Machine-learning estimates, not calculations

Q: What does ML-predicted r2SCAN+rVV10 give for Fm-3m Li2Te(110) on F-43m YPtSb(110)?
A: The W_sep is 1.1 J/m².